Values estimated by a neural network (not simulated directly):

## double perovskite Sr2MgWO6 (space group #87), for T = 300 K
ML-DFT-r2SCAN results
tunnelling contribution as a percentage of thermal conductivity: 16.9

## Ra3MgPtO6 (space group #167), for T = 300 K
ML-DFT-r2SCAN results
tunnelling contribution as a percentage of thermal conductivity: 6.6

## CaAg2S2 (space group #141), for T = 300 K
ML-DFT-r2SCAN results
tunnelling contribution as a percentage of thermal conductivity: 18.8

## Ba2InO3Br (space group #129), for T = 300 K
ML-DFT-r2SCAN results
tunnelling contribution as a percentage of thermal conductivity: 14.6

## ordered Cd0.5Zn0.5Se (space group #26), for T = 300 K
ML-DFT-r2SCAN results
tunnelling contribution as a percentage of thermal conductivity: 2.0

## PdSeS (space group #12), for T = 300 K
ML-r2SCAN+rVV10 results
tunnelling contribution as a percentage of thermal conductivity: 0.2

## Lu2GeCl2 (space group R-3m), at 300 K
ML-r2SCAN+rVV10 results
tunnelling contribution as a percentage of thermal conductivity: 1.1

## Sr3AlP3 (space group #123), for T = 300 K
ML-DFT-r2SCAN results
tunnelling contribution as a percentage of thermal conductivity: 6.1